These calculated values have been blurred a little, so none is exact

We ran approximate hybrid DFT (HSE06) on the silicon-vacancy pair (Si(Al)–V(Al)) in wurtzite aluminum nitride [P6₃mc] (remark: v_Al can rearrange into a lower defect) and found that its binding energy (positive if they attract) (Fermi level at the valence band's top) is -0.13 eV.